Machine-learning estimates, not calculations

| Crystal | Symmetry | System | Theory | Remark | Location of ε(-1/-3) above the valence band edge [eV] |
|---|---|---|---|---|---|
| HfO2 | Pca21 | nearest-neighbor pair of interstitial Cu and a Ba atom occupying a Hf site | surrogate HSE06 | shallow levels aren't counted | 5.12 |